Crystal & Space group & Case & Functional & Result \\
\hline
B$_{6}$Ba$_{6}$GaO$_{18}$Sc & R$\bar{3}$, rhombohedral & at 300 K & ML-r2SCAN & isotopically pure lattice thermal conductivity 2.62 W/(m K) \\
lithium calcium telluride (Li$_{6}$CaTe$_{4}$) & P4$_{2}$/nmc, tetragonal & temperature: 300 & ML-r2SCAN & mean lattice thermal conductivity with one isotope of each element at 300 K by the Boltzmann equation in r2SCAN 2.08 W/(m K) \\
Br$_{2}$ClNbO & P$\bar{4}$2$_{1}$m, tetragonal & at 300 K & ML-r2SCAN & isotopically pure lattice thermal conductivity 1.93 W/(m K) \\
cesium gallium fluoride (Cs$_{3}$Ga$_{2}$F$_{9}$) & P6$_{3}$/mmc, hexagonal & at 300 K & ML-r2SCAN & isotopically pure lattice thermal conductivity 0.81 W/(m K) \\